Properties predicted by machine learning for possibly hypothetical materials (not calculations)

Ge4H10CuN2O4 (C2/m) was studied in ML-r2SCAN+rVV10, where its mean electron effective mass equals 5.3 m_e. SrPtV2O8 (P-3m1) was studied in ML-HSE06 with spin-orbit coupling where it matters, over all directions, where its mean electron effective mass equals 2.18 m_e. LaMgZnNbN4 (P31, no. 144) was studied in ML-DFT-r2SCAN, where its mean electron effective mass equals 1.30 m_e. Within ML-r2SCAN+rVV10, Tm2GeTe4 (P4122, no. 91) is found to have a mean electron effective mass of 0.38 m_e. Within ML-DFT-r2SCAN, cesium triborate (CsB3O5) (P212121, no. 19) is found to have a mean electron effective mass of 0.57 m_e. Within ML-DFT-r2SCAN, NdHfSbO6 (P312, no. 149) is found to have a mean electron effective mass of 0.60 m_e. Within ML-HSE06 with spin-orbit coupling where it matters, over all directions, SrCdPbO4 (Pmc21) is found to have a mean electron effective mass of 0.29 m_e. Y2(AsO4)(OH)3 (C2/m, no. 12) was studied in ML-DFT-r2SCAN, where its mean electron effective mass equals 0.56 m_e. Ag2MgHfO4 (C2/m, no. 12) was studied in ML-DFT-r2SCAN, where its mean electron effective mass equals 0.58 m_e. N9H10S2 (P21) was studied in ML-r2SCAN+rVV10, where its mean electron effective mass equals 8.5 m_e. Rb3TlF6 (P21/c, no. 14) was studied in ML-r2SCAN+rVV10, where its mean electron effective mass equals 0.88 m_e. Zr3Ga2Bi4O15 (R-3) was studied in ML-r2SCAN+rVV10, where its mean electron effective mass equals 1.00 m_e. Within ML-DFT-r2SCAN, ZnF2·H2O (Cmcm, no. 63) is found to have a mean electron effective mass of 0.47 m_e. Within ML-r2SCAN+rVV10, KLiAgSb (P21/m, no. 11) is found to have a mean electron effective mass of 0.37 m_e. Within ML-r2SCAN+rVV10, CdMnTeSe (R3m, no. 160) is found to have a mean electron effective mass of 0.44 m_e. MgCoAlO4 (P4122, no. 91) was studied in ML-r2SCAN+U, where its mean electron effective mass equals 2.07 m_e. Ga4C3F9 (P1, no. 1) was studied in ML-r2SCAN+U, where its mean electron effective mass equals 1.70 m_e. Within ML-r2SCAN+rVV10, C8H6Cl2HgN4 (P2/c) is found to have a mean electron effective mass of 3.1 m_e. Within ML-r2SCAN+U+rVV10, Tl3MnCl5 (I4/mcm, no. 140) is found to have a mean electron effective mass of 1.21 m_e. ordered Cs0.5KRb0.5AgH3 (I4/mmm, no. 139) was studied in ML-DFT-r2SCAN, where its mean electron effective mass equals 0.58 m_e. La2AuGaS5 (Pnma, no. 62) was studied in ML-DFT-r2SCAN, where its mean electron effective mass equals 0.85 m_e. Within ML-r2SCAN+U, Sr2NiPoO6 (I4/mmm, no. 139) is found to have a mean electron effective mass of 0.42 m_e. Within ML-DFT-r2SCAN, Sr3YMoO6 (R-3c, no. 167) is found to have a mean electron effective mass of 1.29 m_e. CuLaW2O8 (I-4, no. 82) was studied in ML-DFT-r2SCAN, where its mean electron effective mass equals 2.12 m_e.